{"formula": "Si0.5625Ge0.4375/Si0.03125Ge0.96875 on GaSb(001)", "xc": "ML-HSE06+SOC", "remark": "this method failed a lab check", "conduction band offset Ec(Si0.03125Ge0.96875) − Ec(Si0.5625Ge0.4375) [eV]": 0.14}
{"formula": "Al0.75Ga0.25As0.8125P0.1875/GaAs interface, coherently strained to (001)-oriented InP", "xc": "ML-HSE06+SOC", "remark": "this method failed a lab check", "conduction band offset Ec(GaAs) − Ec(Al0.75Ga0.25As0.8125P0.1875) [eV]": -0.34}
{"formula": "AlSb/In0.5Al0.5P0.3125Sb0.6875 interface, coherently strained to (110)-oriented InP", "xc": "ML-HSE06+SOC", "remark": "this method failed a lab check", "conduction band offset Ec(In0.5Al0.5P0.3125Sb0.6875) − Ec(AlSb) [eV]": 0.00}
{"formula": "GaSb/In0.375Ga0.625As0.375Sb0.625 on InP(001)", "xc": "ML-HSE06+SOC", "remark": "this method failed a lab check", "conduction band offset Ec(In0.375Ga0.625As0.375Sb0.625) − Ec(GaSb) [eV]": -0.49}
{"formula": "GaAs/InAs0.1875P0.8125 interface, coherently strained to (110)-oriented GaAs", "xc": "ML-HSE06+SOC", "remark": "this method failed a lab check", "conduction band offset Ec(InAs0.1875P0.8125) − Ec(GaAs) [eV]": -0.18}
{"formula": "MgS0.5Te0.5/AlAs0.0625Sb0.9375 interface, coherently strained to (001)-oriented GaSb", "xc": "ML-HSE06+SOC", "remark": "this method failed a lab check", "conduction band offset Ec(AlAs0.0625Sb0.9375) − Ec(MgS0.5Te0.5) [eV]": 0.08}
{"formula": "GaP0.25Sb0.75/InAs0.25P0.75 interface, coherently strained to (110)-oriented InAs", "xc": "ML-HSE06+SOC", "remark": "this method failed a lab check", "conduction band offset Ec(InAs0.25P0.75) − Ec(GaP0.25Sb0.75) [eV]": -0.38}
{"formula": "In0.25Ga0.75As0.0625Sb0.9375/In0.25Al0.75As interface, coherently strained to (001)-oriented GaSb", "xc": "ML-HSE06+SOC", "remark": "this method failed a lab check", "conduction band offset Ec(In0.25Al0.75As) − Ec(In0.25Ga0.75As0.0625Sb0.9375) [eV]": 0.14}
{"formula": "In0.3125Ga0.6875As0.3125Sb0.6875/InAs interface, coherently strained to (001)-oriented In0.0625Ga0.9375Sb", "xc": "ML-HSE06+SOC", "remark": "this method failed a lab check", "conduction band offset Ec(InAs) − Ec(In0.3125Ga0.6875As0.3125Sb0.6875) [eV]": -0.46}
{"formula": "Zn0.875Mg0.125Te/In0.0625Ga0.9375As0.3125Sb0.6875 interface, coherently strained to (001)-oriented GaSb", "xc": "ML-HSE06+SOC", "remark": "this method failed a lab check", "conduction band offset Ec(In0.0625Ga0.9375As0.3125Sb0.6875) − Ec(Zn0.875Mg0.125Te) [eV]": -0.97}
{"formula": "Si0.875Sn0.125/GaP interface, coherently strained to (110)-oriented GaAs", "xc": "ML-HSE06+SOC", "remark": "this method failed a lab check", "conduction band offset Ec(GaP) − Ec(Si0.875Sn0.125) [eV]": 0.41}
{"formula": "In0.6875Ga0.3125As/GaAs interface, coherently strained to (001)-oriented GaAs", "xc": "ML-HSE06+SOC", "remark": "this method failed a lab check", "conduction band offset Ec(GaAs) − Ec(In0.6875Ga0.3125As) [eV]": 0.51}
{"formula": "In0.8125Ga0.1875P/Al0.9375Ga0.0625As0.375P0.625 interface, coherently strained to (001)-oriented GaAs0.1875P0.8125", "xc": "ML-HSE06+SOC", "remark": "this method failed a lab check", "conduction band offset Ec(Al0.9375Ga0.0625As0.375P0.625) − Ec(In0.8125Ga0.1875P) [eV]": -0.10}
{"formula": "Zn0.9375Mg0.0625Se/In0.3125Ga0.6875P interface, coherently strained to (001)-oriented GaAs", "xc": "ML-HSE06+SOC", "remark": "this method failed a lab check", "conduction band offset Ec(In0.3125Ga0.6875P) − Ec(Zn0.9375Mg0.0625Se) [eV]": 0.12}
{"formula": "Al0.3125Ga0.6875As/Al0.125Ga0.875As0.5625P0.4375 interface, coherently strained to (001)-oriented GaAs0.0625P0.9375", "xc": "ML-HSE06+SOC", "remark": "this method failed a lab check", "conduction band offset Ec(Al0.125Ga0.875As0.5625P0.4375) − Ec(Al0.3125Ga0.6875As) [eV]": 0.05}
{"formula": "In0.875Ga0.125As/In0.8125Al0.1875P interface, coherently strained to (001)-oriented InP", "xc": "ML-HSE06+SOC", "remark": "this method failed a lab check", "conduction band offset Ec(In0.8125Al0.1875P) − Ec(In0.875Ga0.125As) [eV]": 0.71}
{"formula": "InP/In0.625Al0.375As interface, coherently strained to (001)-oriented GaAs", "xc": "ML-HSE06+SOC", "remark": "this method failed a lab check", "conduction band offset Ec(In0.625Al0.375As) − Ec(InP) [eV]": 0.11}
{"formula": "In0.6875Al0.1875Ga0.125As/MgSe interface, coherently strained to (001)-oriented AlAs", "xc": "ML-HSE06+SOC", "remark": "this method failed a lab check", "conduction band offset Ec(MgSe) − Ec(In0.6875Al0.1875Ga0.125As) [eV]": 0.71}
{"formula": "In0.625Ga0.375As0.5P0.5/In0.1875Ga0.8125Sb interface, coherently strained to (001)-oriented Al0.5625Ga0.4375Sb", "xc": "ML-HSE06+SOC", "remark": "this method failed a lab check", "conduction band offset Ec(In0.1875Ga0.8125Sb) − Ec(In0.625Ga0.375As0.5P0.5) [eV]": 0.55}
{"formula": "In0.6875Ga0.3125P/In0.75Ga0.25As0.875P0.125 interface, coherently strained to (001)-oriented In0.25Al0.75Sb", "xc": "ML-HSE06+SOC", "remark": "this method failed a lab check", "conduction band offset Ec(In0.75Ga0.25As0.875P0.125) − Ec(In0.6875Ga0.3125P) [eV]": -0.32}
{"formula": "Hg0.0625Mg0.9375S0.875Se0.125/Zn0.9375Cd0.0625S0.125Se0.875 interface, coherently strained to (001)-oriented InP", "xc": "ML-HSE06+SOC", "remark": "this method failed a lab check", "conduction band offset Ec(Zn0.9375Cd0.0625S0.125Se0.875) − Ec(Hg0.0625Mg0.9375S0.875Se0.125) [eV]": -0.31}
{"formula": "Zn0.6875Mg0.3125S0.125Te0.875/In0.875Ga0.125Sb interface, coherently strained to (001)-oriented InAs0.4375Sb0.5625", "xc": "ML-HSE06+SOC", "remark": "this method failed a lab check", "conduction band offset Ec(In0.875Ga0.125Sb) − Ec(Zn0.6875Mg0.3125S0.125Te0.875) [eV]": -0.76}
{"formula": "In0.1875Al0.8125Sb/In0.3125Al0.6875As0.875Sb0.125 on In0.5Al0.5Sb(110)", "xc": "ML-HSE06+SOC", "remark": "this method failed a lab check", "conduction band offset Ec(In0.3125Al0.6875As0.875Sb0.125) − Ec(In0.1875Al0.8125Sb) [eV]": -1.08}
{"formula": "In0.9375Al0.0625As0.875Sb0.125/AlAs0.0625Sb0.9375 interface, coherently strained to (001)-oriented InAs", "xc": "ML-HSE06+SOC", "remark": "this method failed a lab check", "conduction band offset Ec(AlAs0.0625Sb0.9375) − Ec(In0.9375Al0.0625As0.875Sb0.125) [eV]": 1.28}